According to ML-r2SCAN+rVV10, a C$_{4}$H$_{13}$Na$_{5}$O$_{16}$P$_{2}$(11$\bar{2}$) slab (C2/c, no. 15) has a specific surface energy of 0.45 J/m2. At the ML-r2SCAN meta-GGA level, a Mn$_{6}$CN$_{2}$(2$\bar{1}$$\bar{1}$2) slab (P$\bar{3}$1m, no. 162) shows a specific surface energy of 1.53 J/m2. At the ML-r2SCAN meta-GGA level, the (101) surface of CrMnSi$_{4}$ (chromium manganese silicide) (P4/mmm, no. 123) shows a specific surface energy of 1.93 J/m2. At the ML-r2SCAN meta-GGA level, an intermetallic Mn$_{7}$In$_{6}$(11$\bar{2}$0) slab (R$\bar{3}$m, no. 166) shows a specific surface energy of 0.91 J/m2. According to ML-r2SCAN meta-GGA, an intermetallic HfAu(131) slab (Cmcm, no. 63) has a specific surface energy of 1.67 J/m2. According to ML-r2SCAN meta-GGA, the (100) surface of Sc$_{3}$Si (scandium silicide) (Pm$\bar{3}$n, no. 223) has a specific surface energy of 1.28 J/m2. According to ML-r2SCAN meta-GGA, the (010) surface of Ag$_{2}$BeF$_{6}$ (silver beryllium fluoride) (P2/c, no. 13) has a specific surface energy of 0.35 J/m2. At the ML-r2SCAN meta-GGA level, an intermetallic Ta$_{2}$FeCo(001) slab (Amm2, no. 38) shows a specific surface energy of 2.56 J/m2. According to ML-DFT (PBEsol), an intermetallic La$_{2}$RhSn$_{3}$(13$\bar{3}$) slab (Cm, no. 8) has a specific surface energy of 0.88 J/m2. According to ML-r2SCAN meta-GGA, a S$_{2}$Sn(11$\bar{2}$1) slab (P$\bar{6}$2m, no. 189) has a specific surface energy of 0.20 J/m2. According to ML-r2SCAN+rVV10, a MgZr$_{3}$PbSe$_{5}$O$_{9}$(10$\bar{1}$1) slab (R$\bar{3}$, no. 148) has a specific surface energy of 0.73 J/m2. According to ML-r2SCAN+U, a SrYFeTiO$_{6}$(10$\bar{1}$4) slab (R3, no. 146) has a specific surface energy of 1.26 J/m2.